Estimates for ideal, clean interfaces

compound; functional; remark; work of separation [J/m²]
Be(0001) on BaO-terminated BaTiO₃(001); ML-estimated r2SCAN+rVV10; this method failed a lab check: a work of adhesion's change between two substrates; 0.8
I4/mmm TiAl3(001) on Pnma SrZrO3(010); ML-estimated r2SCAN+rVV10; this method failed a lab check: work of separation; 1.7
CoAl(110) on B-terminated MgB₂(10−14); ML-estimated r2SCAN+rVV10; this method has passed no lab check, and failed one on pairs that react; 2.5
hexagonal Ru₇B₃(10-10)/tetragonal SmSF(001) junction; ML-estimated r2SCAN+rVV10; this method failed a lab check: work of separation; 2
cubic Nb₃Sn(110)/cubic CuCl(110) junction; ML-estimated r2SCAN+rVV10; this method failed a lab check: work of separation; 2.4
Fm-3m Ni(111) on P63/mmc ZrNi3(0001); ML-estimated r2SCAN+rVV10; -; 4.3
tetragonal InGaSb₂(112) [zincblende (110)]/tetragonal CdZnTe₂(100) [zincblende (110)] junction; ML-estimated r2SCAN+rVV10; -; 0.9
P63/mmc AuSn(10-10) on R-3m Sb2Te3(0001); ML-estimated r2SCAN+rVV10; this method failed a lab check: work of separation; 0.4
Fm-3m Pt(100) on R-3c Ni3C(11-23); ML-estimated r2SCAN+rVV10; -; 4.3
Pm-3m PrCd(110) on Cmcm ScGe2(010); ML-estimated r2SCAN+rVV10; -; 2.3
cubic TbHg(100)/spinel MgIn₂S₄(100) junction; ML-estimated r2SCAN+rVV10; this method failed a lab check: work of separation; 3.2
Cmcm InI(001) on C2/c Y2SiO5(20-1); ML-estimated r2SCAN+rVV10; -; 0.9
Pm-3m PdCu3(110) on Fd-3m YPt2(110); ML-estimated r2SCAN+rVV10; -; 3.8
β′-NbRu(110)/hexagonal InGaO₃(0001) junction; ML-estimated r2SCAN+rVV10; this method failed a lab check: work of separation; 2.8
Fm-3m CaF2(111) on R-3c Al6Ge5(11-20); ML-estimated r2SCAN+rVV10; -; 0.6
wurtz-kesterite Ag₂ZnSiS₄(010)/scheelite-type SrZnF₄(101) junction; ML-estimated r2SCAN+rVV10; -; 0.6
fcc Al(100)/cubic PmPo(100) junction; ML-estimated r2SCAN+rVV10; -; 1.2
C15 YNi₂(100)/tetragonal Mn₂Au(001) junction; ML-estimated r2SCAN+rVV10; -; 3.2
tetragonal TaMoN(001)/cubic ZnGa₂O₄(100) junction; ML-estimated r2SCAN+rVV10; this method failed a lab check: work of separation; 2.6
orthorhombic CuTe(001)/cubic Si(111) junction; ML-estimated r2SCAN+rVV10; this method failed a lab check: work of separation; 1
orthorhombic RuB₂(100)/wurtz-stannite Cu₂MgSiS₄(010) junction; ML-estimated r2SCAN+rVV10; this method failed a lab check: work of separation; 1.3
tetragonal SrNb₄O₆(001)/bcc Cs(100) junction; ML-estimated r2SCAN+rVV10; -; 1.2
C15 NdPt₂(110)/bcc Mo(110) junction; ML-estimated r2SCAN+rVV10; -; 3.9
P4/mbm Hf3Ge2(100) on Fd-3m Bi2Ir2O7(100); ML-estimated r2SCAN+rVV10; -; 5.1
Sn(100) on Sr-terminated SrHfO₃(101); ML-estimated r2SCAN+rVV10; this method failed a lab check: a work of adhesion's change between two substrates; 0.8
R-3m TlBiS2(0001) on P63/mmc WS2(0001); ML-estimated r2SCAN+rVV10; -; 0.2
Ce(111) on TiB(101); ML-estimated r2SCAN+rVV10; this method has passed no lab check, and failed one on pairs that react; 3.5
Ag(001) on Ta₂O₅(111); ML-estimated r2SCAN+rVV10; this method failed a lab check: a work of adhesion's change between two substrates; 0.6
trigonal Ti₃O(0001)/hexagonal MgB₂(10-10) junction; ML-estimated r2SCAN+rVV10; -; 6
hexagonal La(0001)/orthorhombic NiSi(001) junction; ML-estimated r2SCAN+rVV10; -; 3
fcc Rh(110)/fcc Pt(100) junction; ML-estimated r2SCAN+rVV10; -; 4.3
cubic CsBr(110)/cubic CdS(110) junction; ML-estimated r2SCAN+rVV10; -; 0.5